Task: estimate the ML-r²SCAN with HSE06 band edges result for Cl on O's site in ZrOS [P213] (remark: further charges may be stable).
Answer: (+/0) donor level above the valence band 3.40 eV